Estimates, from a fitted model

# ML-estimated bulk modulus [gigapascals]; ML-estimated volume per atom [Å³/atom]
BrMo₃ = 140, 17.23
Ho₀.₃₁Y₀.₆₉NbO₄ = 170, 12.36
K3SmBi2Te2Cl8 = 22, 32.0
Rh₃Cu = 220, 13.33
Al6O7 = 180, 10.15
TbCl3O9 (P21/c) = 30, 14.72
Li₀.₅₄Na₀.₄₆CdO₂ = 90, 11.84
RbS₆Os₂ = 45, 21.2
ZrAsTe = 90, 22.3
Nb₃VSe₅.₉₅O₀.₀₅ = 100, 19.56
Nb₀.₃₂Fe₀.₆₈Sn₂ = 100, 19.49
Zn₀.₄₉Fe₀.₅₁S = 69, 19.31
NdFeAsO₀.₉₂F₀.₀₈ = 100, 16.94
vanadium(V) chloride (VCl₅) = 10, 26.2
PtPd₄Ga = 190, 14.62
HClO₃ = 13, 12.85
GdLaO3 = 130, 15.52
CsReMg₂S₆ = 23, 25.9
Zn₁.₉₈Cd₀.₀₂Pd = 120, 14.84
Fe₂SrDy₂O₇ = 160, 12.30
cubic Ga₃ZnAl₃ (No. 230) = 69, 17.69
silicon(II) sulfide (SiS) = 28, 21.6
Sr₀.₀₈Ca₁.₉₂Mn₃O₈ = 140, 11.51
AlN₂ = 270, 7.98